{"formula": "Cs2NaLuSb2", "sg": "No. 57", "xc": "ML-r2SCAN+rVV10", "hole effective mass [m_0]": 0.97}
{"formula": "NbNi2", "sg": "No. 180", "xc": "ML-r2SCAN, quasi-harmonic to first order", "direction-averaged linear expansion coefficient αL(300 K) computed with the r2SCAN functional [×10⁻⁶ K⁻¹]": 9.0}
{"formula": "La(111)/CaCO3(10−14) (calcite structure) interface", "xc": "ML-r2SCAN+rVV10 with HSE06 band edges", "Schottky barrier height for electrons [eV]": 2.03}
{"formula": "LaScO3/BaSnO3 on SrTiO3(001)", "xc": "an ML model of a dielectric-dependent hybrid with spin–orbit coupling", "remark": "this method failed a lab check", "valence band offset ΔEv (positive if lower in BaSnO3) [eV]": 0.77}